CsGdBeS3 [Cmcm] | ML-r²SCAN+rVV10 | ΔEf -1.83 eV atom⁻¹
Mn2RhTe6 [P-31m] | ML-r²SCAN+rVV10 | ΔEf -0.39 eV atom⁻¹
BaCu14O8 [F-43m] | ML-r²SCAN+U | ΔEf -0.71 eV atom⁻¹
Cs2Ca2SbAsO6 [P3] | ML-DFT-r2SCAN | ΔEf -2.16 eV atom⁻¹
SrWNiP2 [I-4m2] | ML-DFT-r2SCAN | ΔEf -0.73 eV atom⁻¹
BaMg2S3 [C2/m] | ML-r²SCAN+rVV10 | ΔEf -1.84 eV atom⁻¹
ZrCu4Zn [F-43m] | ML-DFT-r2SCAN | ΔEf -0.18 eV atom⁻¹
RbTa2Ti3C13 [P-3m1] | ML-DFT-r2SCAN | ΔEf -0.25 eV atom⁻¹
Si15Ge5S16O24 [P4122] | ML-DFT-r2SCAN | ΔEf -1.97 eV atom⁻¹
CaLa2Te4 [Cmcm] | ML-r²SCAN+rVV10 | ΔEf -1.80 eV atom⁻¹
Sc3AgN [I4/mcm] | ML-DFT-r2SCAN | ΔEf -1.02 eV atom⁻¹
Rb3CeSc2Se6 [C2/m] | ML-r²SCAN+rVV10 | ΔEf -1.91 eV atom⁻¹